Neural-network predictions for known or invented materials (not simulated directly).

Calculations on a-Al0.81La0.12Si0.07O1.535 with ML-r²SCAN+rVV10 (remark: a learned potential made the glass) yield a formation energy per atom (E_form) of -3.3 eV atom⁻¹. With ML-r²SCAN+rVV10 with HSE06 band edges, we obtain for Ni(111) on Na2O(110) (antifluorite structure) an electron injection barrier of 0.8 eV. Calculations on Al2Ga3Si5Ge5P5 (R-3m) with ML-HSE06 yield an estimated bandgap of 1.0 eV. Calculations on RhGe on c-BN(110) with ML-r²SCAN with HSE06 band edges (remark: this method failed a lab check) yield an electron injection barrier of 2.8 eV. Calculations on SnGa4(110) (Im-3m, no. 229) with ML-RPBE yield an energy of adsorption of OH (GGA-RPBE) of 0.1 eV. With ML-r²SCAN+rVV10, we obtain for La2BiO2(101) grown on Hf5Te4(110), lattice match 2 (remark: this method failed a lab check) a W_sep of 0.9 J/m2. With ML-PBEsol, we obtain for thulium monotelluride(31-1) (Pc, no. 7) a vacuum work function of 3.2 eV. Calculations on Y5Si3 on top of Ga2AsSb(001) with ML-r²SCAN with HSE06 band edges (remark: this method failed a lab check) yield an electron injection barrier of -0.1 eV. Calculations on a neutral Pt vacancy in NiPt2Sn3 (P63/mmc) (Pt-rich) with ML-r²SCAN yield an E_f of 1.5 eV. With ML-r²SCAN+rVV10, we obtain for U2Ag3I4Cl6F2 (Pbcn) a me* of 18 m_0. With ML-r²SCAN, we obtain for Ba3AgAsO6 (R-3c, no. 167) (temperature: 300 K) a lattice thermal conductivity κl in the absence of isotopic disorder of 2.2 W m-1 K-1. With ML-RPBE, we obtain for Sc2Mn6SiC(102) (P-4, no. 81) a DFT-RPBE adsorption energy E_ads of H of -0.8 eV.